Predictions of a model fitted to DFT for materials that may not exist

ML-DD-RSH-CAM run on Ba2SnOF6 in Cc, Ba vacancy (remark: further charges may be stable) finished: (+1/0) CTL above the VBM = 2.79 eV